# Output of a DFT surrogate for materials that may not exist

When the orthorhombic Mg₂SiO₄(010)/tetragonal ZnSnP₂(101) heterointerface is calculated with ML-r2SCAN+rVV10 with HSE06 band edges, the valence offset (film less substrate) is -3.2 eV.